# Learned estimates of DFT results (not first-principles results)

Compound, Space group, Functional, Modulus of rigidity (G) [GPa]
tetragonal La6Hf10TeP2N16, I4/mmm, ML-r2SCAN, 80
Zn8TeSe2S5, Cc, ML-r2SCAN+rVV10, 32
orthorhombic Ba3PbMn3O10, Cmc21, ML-r2SCAN, 44
orthorhombic Mg2FeNiGe2, Ibam, ML-r2SCAN, 44
BaMgGe, P4/nmm, ML-r2SCAN, 25
IrPtRh6, Pmma, ML-r2SCAN, 151
triclinic C6H5O2N, P-1, ML-r2SCAN+rVV10, 6
trigonal Li3Pu8Sn3P3S10, P-3, ML-r2SCAN, 32
monoclinic CdBe3I4Br4, Cc, ML-r2SCAN, 4.4
rhombohedral Ti4NbGeN4, R3m, ML-r2SCAN, 136
tetragonal Sr10MnRu4O20, I4/m, ML-r2SCAN, 70
RaSr2Mn2Si4O14, C2, ML-r2SCAN+U, 49